Surrogate-model predictions

ML-predicted HSE06 gives an interstitial Co atom next to Hf occupying one C site in cubic diamond (C) (remark: shallow levels aren't counted) a +2/+1 thermodynamic level (from VBM) of 0.03 eV.
ML-predicted HSE06 gives a single Sr atom replacing Al paired with Be on the Al sublattice at nearest-neighbour distance in α-Al2O3 (R-3c) (remark: shallow levels aren't counted) a thermodynamic 0/-1 level above the valence band of 1.58 eV.
ML-HSE06 gives Li at an interstitial site as a nearest neighbour of Y at a site normally held by Si in β-Si3N4 (remark: shallow levels aren't counted) a thermodynamic 0/-2 level above the valence band of 5.16 eV.
ML-estimated HSE06 gives F on O's site next to Sr on Cu's site in Cu2O (Pn-3m) (remark: shallow levels aren't counted) a transition level above valence band (+2/+1) of 0.26 eV.
estimated HSE06 gives the 1NN complex of one Ni atom in an interstitial position with Ti occupying one Si site in 4H-SiC (remark: shallow levels aren't counted) a ε(+2/+1) above the valence band maximum of 0.15 eV.
ML-HSE06 gives Lu occupying one Zn site with Sn at a site normally held by Zn as its nearest neighbour in wurtzite ZnO (remark: shallow levels aren't counted) a position of the +3/+2 level above the VBM of 1.92 eV.
estimated HSE06 gives Mg on Sn's site next to Y on Sn's site in litharge-type SnO (remark: shallow levels aren't counted) a transition level for +1/-1 relative to the VBM of 0.22 eV.
estimated HSE06 gives W in place of one Si atom beside a Se atom occupying a N site in Si2N2O (Cmc21) (remark: shallow levels aren't counted) a +1/0 charge-state transition energy above the VBM of 4.26 eV.
estimated HSE06 gives Ca substituting for In and Li at an interstitial site side by side in bixbyite In2O3 (Ia-3) (remark: shallow levels aren't counted) a location of ε(+1/0) above the valence band edge of 0.32 eV.
ML-HSE06 gives Al at a site normally held by Hf adjacent to La on the Si sublattice in HfSiO4 (I41/amd) (remark: shallow levels aren't counted) a ε(+2/+1) − E_V of 0.28 eV.
ML-HSE06 predicts that a Fe atom occupying an In site next to a H_i interstitial in zinc-blende InP (F-43m) (remark: shallow levels aren't counted) has a transition level above valence band (+1/0) of 0.08 eV.
ML-predicted HSE06 gives a complex of B on the Al site and P replacing a N atom in wurtzite AlN (remark: shallow levels aren't counted) a +1/0 level, VBM-referenced of 1.14 eV.
estimated HSE06 gives Hf on Sc's site next to interstitial N in cubic Sc2O3 (Ia-3) (remark: shallow levels aren't counted) a ε(0/-1) referenced to the valence band edge of 3.9 eV.
estimated HSE06 gives the nearest-neighbour configuration of Sc at a site normally held by Hf and a vacant Hf site in HfZrO4 (Pc) (an ordered alloy) (remark: shallow levels aren't counted) a 0/-1 level, VBM-referenced of 1.14 eV.
surrogate HSE06 predicts that a S_O substitution next to a S_O substitution in quartz-type GeO2 (remark: shallow levels aren't counted) has a thermodynamic +1/0 level above the valence band of 2.26 eV.
ML-estimated HSE06 predicts that substitutional Re on the Be sublattice next to substitutional Si on the Be sublattice in wurtzite BeO (remark: shallow levels aren't counted) has a position of the -3/-4 level above the VBM of 9.38 eV.
surrogate HSE06 gives tellurium in place of one oxygen atom beside niobium at a hafnium site in baddeleyite-type HfO2 (remark: shallow levels aren't counted) a transition level above valence band (-2/-3) of 5.57 eV.
ML-estimated HSE06 predicts that the first-neighbour pair formed by one Cu atom in an interstitial position and a single F atom replacing O in rutile TiO2 (remark: shallow levels aren't counted) has a transition level above valence band (+2/+1) of 3.06 eV.
estimated HSE06 gives phosphorus on the germanium site paired with a palladium atom occupying a germanium site in SiGe, ordered as zinc blende (the real alloy is random) (remark: shallow levels aren't counted) a transition level above valence band (+1/0) of 0.34 eV.
ML-predicted HSE06 predicts that a complex of B substituting for Si and an interstitial Fe atom at nearest-neighbour separation in alpha-quartz SiO2 (P3221) (remark: shallow levels aren't counted) has an energy of the 0/-1 transition above the valence band top of 5.86 eV.
estimated HSE06 predicts that a complex of S on the O sublattice and a single Mo atom replacing Ga at nearest-neighbour separation in β-Ga2O3 (C2/m) (remark: shallow levels aren't counted) has a position of the +1/0 level above the VBM of 3.06 eV.
estimated HSE06 gives a complex of the N interstitial and Y occupying one Zr site at nearest-neighbour separation in monoclinic ZrO2 (P21/c) (remark: shallow levels aren't counted) a ε(0/-2) above the valence band maximum of 2.79 eV.
ML-estimated HSE06 predicts that a nearest-neighbor pair of a C_i interstitial and Hf replacing a W atom in 2H-WS2 (P63/mmc) (remark: shallow levels aren't counted) has a thermodynamic charge transition level (0/-1) from the valence band of 1.27 eV.
ML-estimated HSE06 predicts that a complex of a N_B substitution and a P atom occupying a B site in bulk hexagonal BN (remark: shallow levels aren't counted) has a thermodynamic charge transition level (-1/-2) from the valence band of 5.22 eV.
ML-predicted HSE06 gives the Al_Ca-C_i pair in fluorite CaF2 (remark: shallow levels aren't counted) a transition level above valence band (+2/+1) of 4.21 eV.
surrogate HSE06 predicts that Mo on Zn's site next to a vacancy of Zn in zinc-blende ZnSe (remark: shallow levels aren't counted) has a position of the 0/-1 level above the VBM of 1.3 eV.
ML-HSE06 predicts that the Ba_W-Mg_W pair in 2H-WSe2 (P63/mmc) (remark: shallow levels aren't counted) has a transition level above valence band (-1/-2) of 0.9 eV.
ML-predicted HSE06 predicts that Se in place of one O atom beside a Sb_Sn substitution in rutile SnO2 (remark: shallow levels aren't counted) has a +5/+3 level relative to the VBM of 0.25 eV.
ML-predicted HSE06 gives lithium replacing a molybdenum atom paired with yttrium at a molybdenum site in bulk 2H-MoS2 (remark: shallow levels aren't counted) a ε(-2/-3) − E_V of 1.04 eV.
surrogate HSE06 gives the Ag_In-Mn_In pair in In0.5Ga0.5As, with In and Ga in alternate (001) planes (the real alloy is mostly random) (remark: shallow levels aren't counted) a transition level for -1/-2 relative to the VBM of 0.34 eV.
surrogate HSE06 gives Fe on Mg's site next to interstitial Fe in periclase (MgO) (remark: shallow levels aren't counted) a (0/-1) level measured from the valence band maximum of 6.01 eV.
ML-HSE06 predicts that Ni substituting for Ge paired with Y in place of one Ge atom in germanium (remark: shallow levels aren't counted) has an energy of the 0/-1 transition above the valence band top of 0.13 eV.